ML estimates:

Within ML-r2SCAN with hybrid band edges, a-Al0.5Si0.5O0.7N0.7 on top of Ge (remark: a learned potential made the glass; this method failed a lab check) is found to have a conduction band offset (Al0.5Si0.5O0.7N0.7 minus Ge) of 2.87 eV. Mg substituting for Cu in CuLaOS (P4/nmm, no. 129) (in the growth regime where the defect forms most readily) was studied in ML-r2SCAN with HSE06 band edges (remark: further charges may be stable), where its formation energy ΔEf with the Fermi level at the center of the bandgap equals 1.91 eV. Ir3Al/a-HfSiO4 was studied in ML-r²SCAN (remark: a learned potential made the glass), where its unrelaxed Wad equals 1.42 J/m^2. Within ML-r2SCAN+rVV10 with HSE06 band edges, the Bi(01-12)/1L-GaTe junction (remark: this method failed a lab check) is found to have a ΦBn of 0.59 eV. P and Nb on each other's sites in NbCo4P2 (P42/mnm) (charge: 0) was studied in ML-r²SCAN, where its energy required to interchange two atoms on nearby lattice sites equals 3.32 eV. Within ML-r²SCAN, AlCaNO (Pca2_1, no. 29) (T/K = 300) is found to have an isotopically pure lattice thermal conductivity of 8.8 W m-1 K-1. Within ML-r²SCAN, Be3Ru2Sc (Cmcm, no. 63) is found to have a plasma frequency of 3.98 eV. Within ML-r2SCAN+rVV10, As8Ba3Mg4Y3 (F-43m, no. 216) is found to have a formation enthalpy of -1.27 eV atom⁻¹. Within ML-r2SCAN with HSE06 band edges, O substituting for N in low-pressure BMg3N3 (in the growth regime where the defect forms most readily) (remark: further charges may be stable) is found to have a formation energy ΔEf with the Fermi level at the center of the bandgap of -0.51 eV. Within ML-r²SCAN, Ac6Ca23P (P-1) is found to have a resistivity ρ at 300 K of 104 uOhm cm. Within ML-r²SCAN, CaCrO6Ru (P-31c, no. 163) is found to have a hole effective mass mh* of 3.8 m0. Within ML-r2SCAN+U, the F3MnRb (110) surface (Pm-3m, no. 221) (from the bulk band edges) is found to have a VBM depth below vacuum of 6.25 eV. amorphous As25Si7Ge8S39Se21 was studied in ML-r2SCAN+D3 (remark: a learned potential made the glass), where its energy of formation per atom equals -0.19 eV atom⁻¹. Within ML-r²SCAN, Cu15MgZn4 (P4/mmm, no. 123) is found to have a plasma frequency of 8.24 eV. Within ML-r2SCAN+rVV10, the (110) surface of HgMg2Te2S (Cmc21) (from the bulk band edges) is found to have a VBM depth below vacuum of 5.95 eV. As2N3O3V (P2_1/c, no. 14) was studied in ML-r2SCANh (remark: without LO-TO splitting), where its highest-frequency Γ mode without LO–TO splitting equals 1163 cm^-1.